Surrogate-model predictions

crystal & symmetry & system & functional & result \\
\hline
monoclinic HfO₂ & P2₁/c, #14 & N–Ni defect pair (N_O–Niᵢ) & ML-predicted HSE06 & E_bind for N_O′ + Niᵢ× → (N_O-Niᵢ)′ (isolated defects minus complex) 0.4 eV \\
diamond cubic Si & Fd3̄m, #227 & complex of C at a substitutional site and vanadium at a substitutional site & surrogate HSE06 & E_bind for C_Si× + vanadium_Si× → (C_Si-vanadium_Si)× (isolated defects minus complex) 0.47 eV \\
α-quartz SiO2 & P3221 & Y on Si's site next to interstitial H & ML-predicted HSE06 & E_bind for Y_Si′ + Hᵢ• → (Y_Si-Hᵢ)× (isolated defects minus complex) 2.27 eV \\